* NiPd6Ga in Amm2: ML-r²SCAN Q_LSP (−ε′/ε″) at 633 nm 0.60
* Na3Cl in P4/mmm, No. 123: ML-r²SCAN+rVV10 Q_LSP (−ε′/ε″) at 633 nm 3.33
* ErAu8 in I4/mmm, No. 139: ML-r²SCAN Q_LSP (−ε′/ε″) at 633 nm 1.62
* Hf6NiSn2P in P-62m, No. 189: ML-r²SCAN Q_LSP (−ε′/ε″) at 633 nm 0.00
* SrHo4Cu in F-43m, No. 216: ML-r²SCAN Q_LSP (−ε′/ε″) at 633 nm 0.18
* Pd4GaSb12 in Im-3, No. 204: ML-r²SCAN+rVV10 Q_LSP (−ε′/ε″) at 633 nm 0.11
* La3Mg3Ga8 in Immm, No. 71: ML-r²SCAN Q_LSP (−ε′/ε″) at 633 nm 0.05
* ThNi2Ge2 in P4/nmm, No. 129: ML-r²SCAN Q_LSP (−ε′/ε″) at 633 nm 0.00
* Hf2Rh3CuSb4 in P-4m2, No. 115: ML-r²SCAN Q_LSP (−ε′/ε″) at 633 nm 0.00
* Ba2PdAg7 in P4mm, No. 99: ML-r²SCAN Q_LSP (−ε′/ε″) at 633 nm 0.74
* Ga2SnIr2RhAu12 in C2/m, No. 12: ML-r²SCAN Q_LSP (−ε′/ε″) at 633 nm 0.39
* CaScSn6IrRh in P3m1, No. 156: ML-r²SCAN Q_LSP (−ε′/ε″) at 633 nm 0.06